These calculated values have been blurred a little, so none is exact.

For the partition energy (inside Ge less inside Si) of interstitial Na at the Ge/Si(111) interface (1.95 × 10¹⁴ atoms per square centimeter), approximate r²SCAN yields -0.11 eV.
The partition energy (inside Si less inside Si0.75Ge0.25) that approximate r²SCAN assigns to Te in place of Ge or Si at the interface of Si on Si0.75Ge0.25(001) (1.66×10¹⁴ per cm²) (remark: the alloy is an ordered stand-in) is -0.1 eV.
For a system consisting of interstitial Cu at the Ge/Si0.25Ge0.75(001) interface (1.59 × 10¹⁴ atoms per square centimeter) (remark: another sort of site lies lower; the alloy is an ordered stand-in), the approximate r²SCAN partition energy (inside Ge less inside Si0.25Ge0.75) is about 0.33 eV.
Approximate r²SCAN | Sn_Al, Sn_Ga or Sn_In at the In0.5Al0.5P/In0.5Ga0.5P(001) interface (1.55 × 10¹⁴ atoms per square centimeter) | partition energy (inside In0.5Al0.5P less inside In0.5Ga0.5P) | about 0.03 eV
The approximate r²SCAN result for the partition energy (inside Si less inside Si0.75Ge0.25) of the Si-on-Si0.75Ge0.25(001) heterojunction with Te incorporated on an interfacial Ge or Si lattice site (1.66 × 10¹⁴ atoms per square centimeter) (remark: the alloy is an ordered stand-in) is -0.07 eV.
